Surrogate-model predictions

The nearest-neighbour configuration of P substituting for Mo and interstitial Cr in 2H-MoS2 was studied in estimated HSE06, where its binding energy of the +1 complex equals 1.48 eV.
Within ML-estimated HSE06, F at an O site beside a Ca atom occupying a Si site in sinoite (Si2N2O) is found to have a charge-neutral pair binding energy of 5.4 eV.